Approximate values: calculated results with some random noise added.

For the unrelaxed W_sep for 1L phosphorene supported on ZrSiTe, the approximate r2SCAN+rVV10 value is about 0.6 J/m2.
The value we adopt for the approximate r²SCAN rigid work of separation of PbPt in contact with amorphous HfSiO4 (remark: a learned potential made the glass) is about 0.17 J/m2.
With the approximate r²SCAN functional, the rigid work of separation for Al in contact with amorphous HfO2 (remark: a learned potential made the glass) works out to about 2.32 J/m2.
Result for 1L α-In2Se3 (tetrahedral In down) supported on Ir(100) (remark: the sheet didn't stay whole), approximate r2SCAN+rVV10 level, unrelaxed W_sep: 2.2 J/m2.
With the approximate r2SCAN+rVV10 functional, the unrelaxed W_sep for 1L MoS2 supported on NbC(100) works out to about 0.77 J/m2.
For AlSr in contact with amorphous HfO2 (remark: a learned potential made the glass), the rigid work of separation at the approximate r²SCAN level of theory is 1.7 J/m2.
For reference, the approximate r²SCAN rigid work of separation for Ru3Ta in contact with amorphous Al2O3 (remark: a learned potential made the glass) is about 2.18 J/m2.
